# Output of a DFT surrogate for materials that may not exist (not simulated directly)

| Formula | Space group | System | Functional | Remark | Result |
|---|---|---|---|---|---|
| germanium selenide (GeSe) | P21 | - | ML-HSE06, on the structure from rev-vdW-DF2 | - | ε_∞ (HSE06) 11.7 |
| Co2SiTe | I-42d | - | ML-r²SCANh | - | E_form -0.08 eV/atom |
| InxAl1−xP (x = 0.25)/HgxMg1−xS (x = 0.125) interface, (110) orientation, at the in-plane lattice constant of ZnS0.5Se0.5 | - | - | ML-HSE06 + spin-orbit coupling | this method failed a lab check | ΔE_c (Hg0.125Mg0.875S relative to In0.25Al0.75P) 0.03 eV |
| U2Ti2Ga5SiC4 | R-3m | neutral C vacancy, carbon-rich environment | ML-r2SCAN meta-GGA | - | ΔE_f 1.34 eV |
| YPd5Al2(111) | C222 | - | ML-r2SCAN meta-GGA | - | C adsorption energy (r2SCAN) 3.00 eV |
| C6H16Cu2Cl4Li2(100) | P21/c | - | ML-r²SCAN+rVV10 | - | surface energy 0.15 J m⁻² |
| LiGaTi2O6 | C2/m | Ti and Li on each other's sites, charge: 0 | ML-r2SCAN meta-GGA | - | formation energy of a pair of neighbouring anti-site defects 1.59 eV |
| Co3NiAs4 | Pm | - | ML-HSE06 hybrid DFT | - | estimated band gap 0.00 eV |
| (SiO2)0.482(B2O3)0.205(ZrO2)0.313 glass | - | - | ML-r²SCAN+rVV10 | a learned potential made the glass | E-modulus 60 GPa |
| BaZn(BO3)F | P-6 | substitutional Li on the Zn site, in the growth environment that most promotes this defect | ML-r²SCAN with HSE06 band edges | further charges may be stable | defect formation energy with E_F halfway between the VBM and CBM 0.28 eV |
| (Al2O3)0.37(TiO2)0.315(ZrO2)0.192(SrO)0.123 glass | - | - | ML-r²SCAN+rVV10 | a learned potential made the glass | E-modulus 126 GPa |
| In0.5Ga0.5As/In0.3125Ga0.6875As0.5P0.5 on GaAs(001) | - | - | ML-HSE06 + spin-orbit coupling | this method failed a lab check | ΔE_v (In0.5Ga0.5As relative to In0.3125Ga0.6875As0.5P0.5) 0.35 eV |